# Surrogate-model predictions for materials that may not exist

Calculations on cubic VN (100) deposited on tetragonal Pb2ZrTiO6 (110) [perovskite (100)] with ML-r²SCAN+rVV10 with HSE06 band edges (remark: this method failed a lab check) yield an electron Schottky barrier of 0.67 eV. With ML-r²SCAN+rVV10 with HSE06 band edges, we obtain for cubic LaMg (100) deposited on tetragonal SnF4 (001) (remark: this method failed a lab check) an electron Schottky barrier of -0.11 eV. Calculations on Pm-3m ScPt3(110) on Pbcn CaNb2O6(100) with ML-r²SCAN+rVV10 with HSE06 band edges (remark: this method failed a lab check) yield an electron Schottky barrier of 1.15 eV. With ML-r²SCAN+rVV10 with HSE06 band edges, we obtain for marcasite-type CuSe2 (010) deposited on tetragonal Ba3In2O6 (001) (remark: this method failed a lab check) an electron Schottky barrier of 1.08 eV. With ML-r²SCAN+rVV10 with HSE06 band edges, we obtain for hexagonal TaSi2 (10-10) deposited on cubic GaP (111)B (remark: this method failed a lab check) an electron Schottky barrier of 1.40 eV. Calculations on orthorhombic Co2Si (101) deposited on rhombohedral Ba3Nb2O8 (0001) with ML-r²SCAN+rVV10 with HSE06 band edges (remark: this method failed a lab check) yield an electron Schottky barrier of 2.03 eV. With ML-r²SCAN+rVV10 with HSE06 band edges, we obtain for tetragonal NbP (101) deposited on monoclinic ZrO2 (110) (remark: this method failed a lab check) an electron Schottky barrier of 1.45 eV. With ML-r²SCAN+rVV10 with HSE06 band edges, we obtain for ZrSi2-type HfGe2 (010) deposited on orthorhombic Sb2S3 (100) (remark: this method failed a lab check) an electron Schottky barrier of 0.51 eV. Calculations on MAX-phase Ti2AlN (0001) deposited on orthorhombic Sb2S3 (100) with ML-r²SCAN+rVV10 with HSE06 band edges (remark: this method failed a lab check) yield an electron Schottky barrier of 0.94 eV. With ML-r²SCAN+rVV10 with HSE06 band edges, we obtain for CrB-type NiB (110) deposited on orthorhombic AlGaN2 (100) [wurtzite (11-20)] (remark: this method failed a lab check) an electron Schottky barrier of 2.11 eV. Calculations on monoclinic Ta6S (10-1) deposited on cubic BaTe (100) with ML-r²SCAN+rVV10 with HSE06 band edges (remark: this method failed a lab check) yield an electron Schottky barrier of 0.29 eV. With ML-r²SCAN+rVV10 with HSE06 band edges, we obtain for fcc Pt (100) deposited on orthorhombic BeSiN2 (010) (remark: this method failed a lab check) an electron Schottky barrier of 3.99 eV. With ML-r²SCAN+rVV10 with HSE06 band edges, we obtain for tetragonal TiAl (110) deposited on tetragonal AcOCl (001) (remark: this method failed a lab check) an electron Schottky barrier of 1.41 eV. With ML-r²SCAN+rVV10 with HSE06 band edges, we obtain for trigonal Ta2C (0001) deposited on rock-salt LiF (100) (remark: this method failed a lab check) an electron Schottky barrier of 5.09 eV. With ML-r²SCAN+rVV10 with HSE06 band edges, we obtain for P6/mmm NdGa2(0001) on I41/amd HfSiO4(101) (remark: this method failed a lab check; 4f levels left out) an electron Schottky barrier of 2.12 eV. Calculations on tetragonal W5Si3 (100) deposited on tetragonal Ca2ZnN2 (001) with ML-r²SCAN+rVV10 with HSE06 band edges (remark: this method failed a lab check) yield an electron Schottky barrier of 0.62 eV. Calculations on β-Mo2N (001) deposited on orthorhombic PdF4 (100) with ML-r²SCAN+rVV10 with HSE06 band edges (remark: this method failed a lab check) yield an electron Schottky barrier of 1.16 eV. With ML-r²SCAN+rVV10 with HSE06 band edges, we obtain for orthorhombic NiSi (001) deposited on tetragonal Ba2OTe (001) (remark: this method failed a lab check) an electron Schottky barrier of 0.60 eV. With ML-r²SCAN+rVV10 with HSE06 band edges, we obtain for NaCl-type TbTe (100) deposited on cubic BP (110) (remark: this method failed a lab check; 4f levels left out) an electron Schottky barrier of 1.30 eV. Calculations on bcc Nb (110) deposited on monoclinic HfSe3 (001) with ML-r²SCAN+rVV10 with HSE06 band edges (remark: this method failed a lab check) yield an electron Schottky barrier of -0.06 eV. With ML-r²SCAN+rVV10 with HSE06 band edges, we obtain for Pm-3m NiAl(111) on C2/c Bi2Se3O10(110) (remark: this method failed a lab check) an electron Schottky barrier of 1.29 eV. With ML-r²SCAN+rVV10 with HSE06 band edges, we obtain for cubic Ir (110) deposited on hexagonal K3As (0001) (remark: this method failed a lab check) an electron Schottky barrier of -0.38 eV. Calculations on orthorhombic ScGe (010) deposited on foordite SnNb2O6 (100) with ML-r²SCAN+rVV10 with HSE06 band edges (remark: this method failed a lab check) yield an electron Schottky barrier of 0.36 eV. With ML-r²SCAN+rVV10 with HSE06 band edges, we obtain for fcc Cu (111) deposited on rhombohedral KLaTe2 (0001) (remark: this method failed a lab check) an electron Schottky barrier of 2.00 eV. Calculations on L21 Co2MnGe (110) deposited on tetragonal AlGaAs2 (100) [zincblende (110)], lattice match 2 with ML-r²SCAN+rVV10 with HSE06 band edges (remark: this method failed a lab check) yield an electron Schottky barrier of 0.57 eV. With ML-r²SCAN+rVV10 with HSE06 band edges, we obtain for NaCl-type HoS (100) deposited on orthorhombic Bi2SiO5 (100) (remark: this method failed a lab check; 4f levels left out) an electron Schottky barrier of 0.85 eV. With ML-r²SCAN+rVV10 with HSE06 band edges, we obtain for hexagonal NbN (10-10) deposited on rhombohedral AgInO2 (01-12) (remark: this method failed a lab check) an electron Schottky barrier of 0.08 eV. Calculations on I41/amd YSi2(103) on Pnma LaGaO3(110), fit 3 with ML-r²SCAN+rVV10 with HSE06 band edges (remark: this method failed a lab check) yield an electron Schottky barrier of 1.71 eV. With ML-r²SCAN+rVV10 with HSE06 band edges, we obtain for cubic ZrN (100) deposited on skutterudite CoSb3 (110) (remark: this method failed a lab check) an electron Schottky barrier of 0.76 eV. With ML-r²SCAN+rVV10 with HSE06 band edges, we obtain for NaCl-type ErAs (100) deposited on orthorhombic ScAlN2 (100) [wurtzite (11-20)] (remark: this method failed a lab check; 4f levels left out) an electron Schottky barrier of 2.23 eV. Calculations on bcc Mo (110) deposited on hexagonal AlN (10-10), lattice match 3 with ML-r²SCAN+rVV10 with HSE06 band edges (remark: this method failed a lab check) yield an electron Schottky barrier of 2.70 eV. Calculations on Pnma ZrPtGe(001) on P42/mnm FeGa3(101) with ML-r²SCAN+rVV10 with HSE06 band edges (remark: this method failed a lab check) yield an electron Schottky barrier of 0.32 eV.